Machine-learning estimates, not calculations

Calculations on carbon hopping between interstitial positions in ZnSe (charge state -2) with estimated HSE06 yield a migration barrier of 1.15 eV.
With ML-estimated r²SCAN, we obtain for hafnium hopping between interstitial positions in GaAs (charge state +2) a migration barrier of 1.68 eV.
With ML-estimated r²SCAN, we obtain for diffusion of the Se_O-V_O complex in polar orthorhombic HfO2 (space group Pca2_1, #29) (charge state 0) a migration barrier of 3.24 eV.
With estimated r²SCAN, we obtain for tungsten hopping between interstitial positions in corundum Al2O3 (space group R-3c, #167) (charge state +3) a migration barrier of 3.59 eV.
With estimated r²SCAN, we obtain for hydrogen hopping between interstitial positions in α-quartz SiO2 (space group P3_221, #154) (charge state -1) a migration barrier of 0.83 eV.
Calculations on diffusion of the I_Ge-V_Ge complex in Ge (charge state -2) with estimated r²SCAN yield a migration barrier of 1.39 eV.
With ML-r²SCAN, we obtain for Ta migration by the interstitial mechanism in GaSb (space group F-43m) (zinc-blende, charge +2) a migration barrier of 1.56 eV.
With estimated r²SCAN, we obtain for scandium hopping between interstitial positions in Si (charge state +3) a migration barrier of 1.42 eV.
Calculations on molybdenum hopping between interstitial positions in 3C-SiC (space group F-43m, #216) (charge state +2) with ML-HSE06 yield a migration barrier of 2.64 eV.
Calculations on selenium hopping between interstitial positions in MgO (charge state +2) with ML-estimated r²SCAN yield a migration barrier of 2.03 eV.
Calculations on Y migration by the vacancy mechanism in TaN (space group P-6m2) (WC-type, on Ta's site, paired with a vacancy of Ta) with ML-r²SCAN yield a migration barrier of 4.01 eV.
Calculations on vanadium hopping between interstitial positions in α-quartz GeO2 (space group P3_121, #152) (charge state +3) with ML-predicted HSE06 yield a migration barrier of 0.85 eV.
With ML-r²SCAN, we obtain for diffusion of the Ni_Y-V_Y complex in bixbyite Y2O3 (space group Ia-3, #206) (charge state -2) a migration barrier of 2.49 eV.
Calculations on As migration by the vacancy mechanism in Au (space group Fm-3m) (fcc, on Au's site, paired with a vacancy of Au) with surrogate r²SCAN yield a migration barrier of 0.33 eV.
With ML-HSE06, we obtain for nickel hopping between interstitial positions in InP (charge state 0) a migration barrier of 0.72 eV.
With estimated HSE06, we obtain for hydrogen hopping between interstitial positions in bixbyite In2O3 (space group Ia-3, #206) (charge state +1) a migration barrier of 1 eV.